A fitted model's guesses for materials that may not exist (not simulated directly):

Compound, Space group, Functional, Result
CrP2Se6, R3, ML-r2SCAN+rVV10, absolute value of the spin polarization at EF 94.3 %
Al0.875In0.125N/In0.125Al0.75Ga0.125N interface on a (10−10) ZnO substrate, -, ML-HSE06 + spin-orbit coupling, predicted energy gap of In0.125Al0.75Ga0.125N 3.79 eV